Surrogate-model predictions

Q: What does ML-r2SCAN+rVV10 give for Fm-3m ZrC(100) on I4/m Ba2CaWO6(112) (remark: this method failed a lab check: work of separation)?
A: The work of separation (WoS) is 1.4 J m-2.

Q: What does ML-r2SCAN+rVV10 give for ZrRu(110)/ZnSe(110) (remark: this method failed a lab check: work of separation)?
A: The work of separation (WoS) is 2.2 J m-2.